Compound & Symmetry & System & Theory & Remark & Result \\
\hline
amorphous Hf87W13 oxide & - & - & ML-r²SCAN & a learned potential made the glass & static dielectric constant 17.6 \\
BaCr2In20 & Fd-3m, No. 227 & In_Cr + Cr_In antisite pair, charge: 0 & ML-r²SCAN & - & energy to exchange two nearby atoms 1.23 eV \\
GeTe2As2Se2 & R3m, No. 160 & - & ML-HSE06 & - & energy of formation -0.04 eV per atom \\
Mg5Cr3Fe3Ir7Rh2 & Pmmm & - & ML-HSE06 & - & predicted band gap 0.00 eV \\
Ti5Se4(10-11) surface & R3, No. 146 & - & ML-RPBE & - & adsorption energy of OH by RPBE -1.66 eV \\
Na(110) on Al2O3(100) (β-gallia structure) & - & - & ML-r²SCAN+rVV10 with HSE06 band edges & - & electron barrier 1.17 eV \\
Ra3SnO & Pm-3m & - & ML-r²SCAN+rVV10 & - & predicted band gap 0.00 eV \\
LiPTeO6 & P-31c, No. 163 & - & ML-r²SCAN & - & shear modulus 55 GPa \\
Yb (110) (Fm-3m) on top of La2O3 (0001) (P-3m1) & - & - & ML-r²SCAN+rVV10 with HSE06 band edges & this method failed a lab check & electron barrier 0.91 eV \\
NdMg2 (111) (Fd-3m) on top of CaMg2Sb2 (0001) (P-3m1) & - & - & ML-r²SCAN+rVV10 with HSE06 band edges & this method failed a lab check; 4f levels left out & electron barrier 0.38 eV \\
Tl3Ca2USe6 & C2/m, No. 12 & - & ML-r²SCAN & - & hole mass 1.01 m_e \\
CaGa5Sc2 & Immm, No. 71 & - & ML-r²SCAN & - & energy of formation -0.59 eV per atom \\